crystal, symmetry, theory, predicted least direct gap [eV]
triclinic NaSr2LiCl3F3, #2, ML-vdW-DF3-opt2, 5.6